According to ML-r2SCAN+U, Mg2ThO4 (Fd-3m) (remark: without LO-TO splitting) has a highest optical phonon frequency at Γ of 671 cm^-1.
At the ML-r2SCAN+rVV10 with HSE06 band edges level, cubic PbSe(100) grown on cubic MgSe2(100) shows a valence band offset (PbSe relative to MgSe2) of 1.23 eV.